ZnZrF6 (Fm-3m), (100) surface by ML-r²SCAN -> ionization potential 9.97 eV
P4/mmm CuAu(001) contact to P$\bar{3}$m1 Hf$_2$N$_2$S(01$\bar{1}$1) by ML-r2SCAN+rVV10 with HSE06 band edges (remark: this method failed a lab check) -> electron barrier 0.26 eV
aluminium (#225), single manganese impurity atom by ML-r²SCAN -> heat of solution from its element -0.61 eV
Os(0001) on TiC(001) (rock salt structure) by ML-r2SCAN+rVV10 (remark: this method failed a lab check) -> work of separation 3.74 J/m²